Estimates for ideal, clean interfaces

{"compound": "Fddd TiGe2 (111) grown on I4/mmm La2BiO2 (103)", "method": "ML-r2SCAN+rVV10", "ideal work of separation [J/m²]": 1.09}